These notes report only estimates from a machine-learned model of what the named methods would give, not calculations or measurements. Some random noise has been added.

Note that the estimated DFT-HSE06 binding energy Eb for neutral defects (energy cost of separating the pair) for a pair made of an iron interstitial and beryllium incorporated on the boron sublattice in h-BN is about 4.69 eV.
The estimated r2SCAN+rVV10 number for the film-substrate work of separation (including relaxation, with the impurity remaining on the surface where it is more stable) of platinum(001) on tungsten trioxide (001) with sulfur at a dose of 9.2e14 cm^-2 where the two meet (remark: this method failed a lab check: a work of adhesion's change between two substrates) is 0.2 J/m².
Modelling cobalt disilicide (111) coated with nickel monoaluminide (110), with oxygen at 8.2 atoms per nm² at the boundary (remark: this method has passed no lab check, and failed one on pairs that react) with estimated r2SCAN+rVV10, one finds that the work of separation is about 1.7 J/m².
If you need the work of separation after relaxation for an overlayer of Al3Sc(111) on iridium oxide (100) with a sheet density of 1.1e15 nitrogen atoms per cm² at the buried interface (remark: this method has passed no lab check, and failed one on pairs that react), estimated r2SCAN+rVV10 gives 4.8 J/m².
With exchange and correlation described by estimated DFT-HSE06, the binding energy Eb (positive means attraction) for neutral pair from neutral constituents for the Cl interstitial neighboring substitutional Ga in Si is 0.8 eV.
For the titanium nitride (001)/disilicon dinitride oxide (110) interface with chlorine at 1/2 monolayer coverage (remark: this method failed its lab check), the estimated r2SCAN+rVV10 separation energy per unit area (after relaxation, impurity kept on the side that minimizes the energy) is about 0.9 J/m².
We consider Pt on Ge's site next to S on Ge's site in diamond-cubic Ge (Fd-3m), for which the estimated DFT-HSE06 complex binding energy for neutral defects (> 0 is attractive) is about 1.9 eV.
Evaluating the interfacial segregation energy (energy at the preferred interface site, taking the semiconductor interior as zero) for a single palladium interstitial at an interface site in the gadolinium disilicide/silicon(110) stack (remark: an idealized interface) with estimated DFT-r2SCAN gives -2.70 eV.
Here the pairing energy (neutral defects, positive means attraction) for an arsenic–titanium defect pair (As(O)–Ti(Cu)) in cuprite (Cu2O) is given by estimated DFT-HSE06 as about 1.52 eV.
Turning to a cluster of three S and one P substituted next to a vacancy in Si-I (remark: all defects neutral), the estimated DFT-HSE06 total binding energy amounts to about 10.44 eV.
Within estimated DFT-HSE06, the binding energy (positive if they attract) (between neutral defects) for a defect pair of N at an interstitial site and a Sn-on-Ti substitution in anatase (titanium dioxide) comes to about 0.05 eV.
Going by estimated DFT-HSE06, the Eb (neutral defects, positive = bound) for a defect pair of Cl in an interstitial position and Pt in an interstitial position in diamond cubic Si (Fd3̄m) should be 0.5 eV.
Our estimated DFT-HSE06 estimate of the association energy (neutral defects, positive means attraction) for interstitial Fe next to interstitial vanadium in rutile SnO2 (P42/mnm) is about 0.06 eV.
Going by estimated r2SCAN+rVV10, the relaxed separation work for the titanium aluminide (101)/Pd-ended PdCoO2(0001) interface after the addition of carbon at a coverage of 0.50 ML (remark: this method has passed no lab check, and failed one on pairs that react) should be 4.6 J/m².
If estimated DFT-HSE06 is used for a defect pair of a vanadium interstitial and a Cu interstitial in rutile germanium dioxide, the resulting pair binding energy (neutral pair from neutral constituents, positive if bound) is 0.4 eV.
Estimated DFT-HSE06 predicts the total binding energy (energy released on assembling the neutral cluster from isolated neutral defects) for the Bi2InV cluster in diamond-cubic Ge (Fd-3m) to be 4.25 eV.
The estimated DFT-r2SCAN data give the energy of segregation (dopant at the optimal interface site minus dopant in the semiconductor) for an interstitial scandium atom at the boundary between SiGe(110) and a film of scandium (remark: an idealized interface) as about -2.6 eV.
Method: estimated DFT-HSE06; property: binding energy (positive if they attract) (between neutral defects); structure: a pair made of substitutional boron and substitutional yttrium (B$_\text{Ge}$–Y$_\text{Ge}$) in diamond-cubic Ge (Fd$\bar{3}$m); value: about 0.8 eV.
